Surrogate-model predictions

α-Al2O3, one Te atom in place of a host O atom and Ga at a site normally held by Al side by side / ML-predicted HSE06 / binding energy (positive if they attract) (Fermi level at the conduction band's bottom): 1.04 eV
monoclinic ZrO2, W at a site normally held by Zr immediately neighbouring the S_O substitutional defect / estimated HSE06 / energy released by the reaction S_O(+2) + W_Zr(+2) → S_O–W_Zr(+4): -0.48 eV
low quartz (SiO2), complex of Fe at a Si site and S in place of one O atom / ML-HSE06 / binding energy (attraction positive) for Fe_Si(+1) + S_O(+1) → Fe_Si–S_O(+2): 2.36 eV
sinoite (Si2N2O), Cd_Si-P_Si pair / ML-HSE06 / binding energy (positive if they attract) (Cd_Si(-2) + P_Si(+1) → Cd_Si–P_Si(-1)): 1.86 eV
diamond-cubic Ge, Pd on Ge's site next to interstitial Cr / ML-predicted HSE06 / energy gain upon Pd_Ge(0) + Cr_i(+1) → Pd_Ge–Cr_i(+1): 1.07 eV
quartz-type GeO2, substitutional Al on the Ge site next to a single S atom replacing O / surrogate HSE06 / binding energy for Al_Ge(+1) + S_O(+2) + h⁺ → Al_Ge–S_O(+4): 3.17 eV
zinc-blende GaP, single Sr atom replacing Ga directly beside the V_Ga defect / estimated HSE06 / energy lowering upon pairing, Sr_Ga(-1) + v_Ga(-1) → Sr_Ga–v_Ga(-2): 0.73 eV
rutile SnO2, Na at a site normally held by Sn and substitutional W on the Sn site on neighbouring sites / ML-predicted HSE06 / binding energy at E_F = the valence band's top: 0.39 eV
monoclinic HfO2 [P21/c], 1NN complex of the Lu_Hf substitutional defect with Sn on the Hf sublattice / ML-HSE06 / binding energy for Lu_Hf(+1) + Sn_Hf(0) → Lu_Hf–Sn_Hf(+1): 0.16 eV
rock-salt MgO, complex of a Mn_Mg substitution and a magnesium vacancy / estimated HSE06 / binding energy with pair and constituents neutral: 4.13 eV
bixbyite Y2O3, N on O's site next to P on O's site / estimated HSE06 / association energy for N_O(+1) + P_O(+3) → N_O–P_O(+4): 3.6 eV
diamond cubic Si [Fd-3m], nearest-neighbour configuration of the Pt-on-Si substitution and an extra Mn atom between lattice sites / estimated HSE06 / fixed-charge binding energy for Pt_Si(-1) + Mn_i(0) → Pt_Si–Mn_i(-1): 1.46 eV
HfZrO4 [Pc], V_O-Zr_i complex, an ordered alloy / ML-HSE06 / fixed-charge binding energy for v_O(-2) + Zr_i(-2) → v_O–Zr_i(-4): 1.42 eV
zinc-blende InP, substitutional Ca on the In sublattice beside C substituting for P / ML-estimated HSE06 / equilibrium binding energy at the valence band's top: 0.18 eV
wurtzite ZnO [P63mc], Ti_Zn-Co_i complex / surrogate HSE06 / binding energy (positive if they attract) (Ti_Zn(+2) + Co_i(+2) → Ti_Zn–Co_i(+4)): -1.72 eV
bulk hexagonal BN, 1NN complex of Si substituting for B with Ga at a site normally held by B / ML-estimated HSE06 / binding energy (positive if they attract) (Ga_B(0) + Si_B(-1) → Ga_B–Si_B(-1)): 0.86 eV